Estimates for ideal, clean interfaces

estimated r²SCAN+rVV10 gives a film of titanium hydride (101) on ScPd3(100) a work of separation (WoS) of 3.01 J m-2. estimated r²SCAN+rVV10 predicts that C2/m TaSb2(10-1) on Pm-3m Cu3Au(111) has a work of separation (WoS) of 1.57 J m-2. estimated r²SCAN+rVV10 gives a film of LuNiSb(110) on titanium trisulfide (001) a work of separation (WoS) of 1.36 J m-2. estimated r²SCAN+rVV10 gives Pm-3m Ni3Si(110) on P-4m2 InGaAs2(100) [zincblende (110)] (remark: this method failed a lab check: work of separation) a work of separation (WoS) of 3 J m-2. estimated r²SCAN+rVV10 gives P63/mmc Ti2GaN(0001) on Cmce Bi2TeO6(110) (remark: this method failed a lab check: work of separation) a work of separation (WoS) of 6.61 J m-2. estimated r²SCAN+rVV10 predicts that a film of trititanium aluminide (20-21) on cubic copper(I) iodide (110) (remark: this method failed a lab check: work of separation) has a work of separation (WoS) of 1.75 J m-2. estimated r²SCAN+rVV10 gives a film of niobium digermanide (0001) on strontium oxide (100) (remark: this method failed a lab check: work of separation) a work of separation (WoS) of 1.01 J m-2. estimated r²SCAN+rVV10 gives hafnium(0001) bonded to potassium chloride (001) (remark: this method failed a lab check: a work of adhesion's change between two substrates) an interfacial cleavage energy of 0.53 J m-2. estimated r²SCAN+rVV10 gives ruthenium(0001) bonded to V-terminated trivanadium silicide (111) (remark: this method has passed no lab check, and failed one on pairs that react) an interfacial cleavage energy of 5.18 J m-2. estimated r²SCAN+rVV10 predicts that a film of ThIr5(0001) on silver(100) has a work of separation (WoS) of 3.09 J m-2. estimated r²SCAN+rVV10 predicts that Al(001) on Ta-ended TaN(0001) (ε-TaN structure) (remark: this method has passed no lab check, and failed one on pairs that react) has an interfacial cleavage energy of 4.39 J m-2. estimated r²SCAN+rVV10 gives P63/mmc MoS2(0001) on F-43m BAs(110) a work of separation (WoS) of 0.35 J m-2. estimated r²SCAN+rVV10 gives Pm-3m RuAl(111) on Cmcm ZrGe2(021) a work of separation (WoS) of 4.17 J m-2. estimated r²SCAN+rVV10 gives a film of BaCu2S2(101) on RbHoS2(0001) a work of separation (WoS) of 0.61 J m-2. estimated r²SCAN+rVV10 gives a film of copper(100) on rubidium oxide (111) (remark: this method failed a lab check: work of separation) a work of separation (WoS) of 0.53 J m-2. estimated r²SCAN+rVV10 gives barium(110) bonded to molybdenum diboride (10−14) (remark: this method has passed no lab check, and failed one on pairs that react) an interfacial cleavage energy of 2.11 J m-2. estimated r²SCAN+rVV10 predicts that a film of hafnium digermanide (010) on calcium sulfide (100) (remark: this method failed a lab check: work of separation) has a work of separation (WoS) of 0.58 J m-2. estimated r²SCAN+rVV10 predicts that a film of YZn(100) on rhenium(10-11) has a work of separation (WoS) of 3.96 J m-2. estimated r²SCAN+rVV10 predicts that a film of MgAs4(100) on thallium chloride (100) has a work of separation (WoS) of 0.31 J m-2. estimated r²SCAN+rVV10 gives a film of titanium disilicide (010) (Fddd) on strontium(0001) a work of separation (WoS) of 1.86 J m-2. estimated r²SCAN+rVV10 gives a film of Nb2AlC(0001) on germanium monosulfide (100) (remark: this method failed a lab check: work of separation) a work of separation (WoS) of 3.11 J m-2. estimated r²SCAN+rVV10 predicts that a film of platinum diphosphide (100) on AlInAs2(001) [zincblende (100)] has a work of separation (WoS) of 1.4 J m-2. estimated r²SCAN+rVV10 predicts that a film of Ba3SnO(100) on CuAl(10-1) has a work of separation (WoS) of 1.73 J m-2. estimated r²SCAN+rVV10 gives Fm-3m Ag(110) on F-43m InP(100) (remark: this method failed a lab check: work of separation) a work of separation (WoS) of 1.69 J m-2.